ML-r²SCAN gives Zr2Fe5SnB2 (space group P4/mbm) (remark: probably metallic, and in good metals electrons carry most of the heat) a theoretical minimum κ_L of 1.24 W/(m·K).